| formula | space group | case | method | remark | result |
|---|---|---|---|---|---|
| Ca2Hf7O16 | R-3, #148 | ruthenium-on-hafnium substitution | ML-DD-RSH-CAM | further charges may be stable | (+/0) donor level above the valence band 2.2 eV |
| ScAu2Al2 | P4/nmm, #129 | aluminum vacancy (V_Al) diffusion, path: the easiest | ML-r2SCAN on a learned potential's paths | - | migration barrier E_m 0.9 eV |